Estimated by a model fitted to DFT

NbRh₃ (100)/ScRh₃ (111) stack / estimated r2SCAN+rVV10 / separation work: 4.78 J/m^2